Machine-learning estimates, not calculations

1. body-centered cubic W(110)/Nowotny–Juza LiZnN(100): estimated r²SCAN+rVV10 (remark: this method failed a lab check: work of separation) interface separation energy 1.63 J m-2
2. body-centered cubic Li(100)/orthorhombic YGe(010): estimated r²SCAN+rVV10 interface separation energy 1.55 J m-2
3. Cmcm NbB(010) on Pmc21 ScAlN2(010) [wurtzite (10-10)]: estimated r²SCAN+rVV10 (remark: this method failed a lab check: work of separation) interface separation energy 2.61 J m-2
4. trigonal La₂O₂Se(0001)/orthorhombic Cu₂ZnSiS₄(010): estimated r²SCAN+rVV10 interface separation energy 0.6 J m-2
5. orthorhombic CrB(010)/CuAu-type NbIr(101): estimated r²SCAN+rVV10 interface separation energy 5.23 J m-2
6. hexagonal Ru₇B₃(0001)/orthorhombic La₃TaO₇(110): estimated r²SCAN+rVV10 (remark: this method failed a lab check: work of separation) interface separation energy 2.24 J m-2
7. hexagonal Ta₄AlC₃(0001)/hexagonal MoTe₂(0001): estimated r²SCAN+rVV10 (remark: this method failed a lab check: work of separation) interface separation energy 1.6 J m-2
8. tetragonal Ni₃P(110)/orthorhombic Ba₅Sb₄(100): estimated r²SCAN+rVV10 (remark: this method failed a lab check: work of separation) interface separation energy 1.61 J m-2
9. SiC(110) (F-43m)/hexagonal MoTe₂(0001): estimated r²SCAN+rVV10 interface separation energy 0.5 J m-2
10. β-Mn-type Mo₃Al₂C(100)/cubic Ag₂O(100): estimated r²SCAN+rVV10 (remark: this method failed a lab check: work of separation) interface separation energy 4.2 J m-2
11. orthorhombic VB(111)/orthorhombic CrB(010): estimated r²SCAN+rVV10 interface separation energy 5.38 J m-2
12. Re(0001) on top of NbSi₂(11−21) (C40 structure): estimated r²SCAN+rVV10 (remark: this method has passed no lab check, and failed one on pairs that react) work of interfacial separation per unit area 4.77 J m-2
13. Pnma SrTa2O6(100) on P4/nmm CaHBr(001): estimated r²SCAN+rVV10 interface separation energy 0.34 J m-2
14. hexagonal Tm(0001)/trigonal Sm₂O₂S(0001): estimated r²SCAN+rVV10 (remark: this method failed a lab check: work of separation) interface separation energy 2.72 J m-2
15. orthorhombic perovskite KNbO₃(010)/trigonal Se(10-10): estimated r²SCAN+rVV10 interface separation energy 0.29 J m-2
16. P63/mmc Co(0001) on Fm-3m Ca(110): estimated r²SCAN+rVV10 interface separation energy 2.47 J m-2
17. trigonal Ti₂O(10-10)/hexagonal Hf₃Al₃C₅(0001): estimated r²SCAN+rVV10 interface separation energy 3.8 J m-2
18. cubic PbTe(100)/cubic MgS(100): estimated r²SCAN+rVV10 interface separation energy 0.35 J m-2
19. tetragonal CuGaSe₂(110)/tetragonal Sr₂ZnN₂(001): estimated r²SCAN+rVV10 interface separation energy 0.53 J m-2
20. Fm-3m KCl(110) on Fd-3m C(100): estimated r²SCAN+rVV10 interface separation energy 0.84 J m-2
21. rutile-type RuO₂(100)/orthorhombic CuSe₂(101): estimated r²SCAN+rVV10 interface separation energy 0.62 J m-2
22. Mg(0001) on top of SnO₂(101) (rutile structure): estimated r²SCAN+rVV10 (remark: this method failed a lab check: a work of adhesion's change between two substrates) work of interfacial separation per unit area 5.17 J m-2
23. orthorhombic Hf₃AlN(001)/cubic BaMoO₃(110): estimated r²SCAN+rVV10 interface separation energy 2.4 J m-2
24. rhombohedral BaNiF₆(10-10)/orthorhombic Ag₂BaSnSe₄(001): estimated r²SCAN+rVV10 interface separation energy 0.79 J m-2
25. Fm-3m Ag(111) on P63mc ZnS(0001)A: estimated r²SCAN+rVV10 (remark: this method failed a lab check: work of separation) interface separation energy 0.88 J m-2
26. Sr(111) on top of TiSi₂(001) (C54 structure): estimated r²SCAN+rVV10 (remark: this method has passed no lab check, and failed one on pairs that react) work of interfacial separation per unit area 1.55 J m-2
27. cubic LaMg(110)/hexagonal Cd(10-10): estimated r²SCAN+rVV10 interface separation energy 1.75 J m-2
28. I41/a BaMoO4(112) on P63mc MgTe(11-20): estimated r²SCAN+rVV10 interface separation energy 0.72 J m-2
29. C-type Lu₂Si₂O₇(010)/cubic Cs₂SnCl₆(111): estimated r²SCAN+rVV10 interface separation energy 0.69 J m-2
30. Fm-3m Pt(111) on P21 Te2O5(001): estimated r²SCAN+rVV10 (remark: this method failed a lab check: work of separation) interface separation energy 1.16 J m-2
31. TiSi₂(021) (Cmcm)/monoclinic ZrS₃(001): estimated r²SCAN+rVV10 (remark: this method failed a lab check: work of separation) interface separation energy 0.84 J m-2
32. Ag(001) on Y2Si2O7(111) (thortveitite structure): estimated r²SCAN+rVV10 (remark: this method failed a lab check: a work of adhesion's change between two substrates) work of interfacial separation per unit area 0.67 J m-2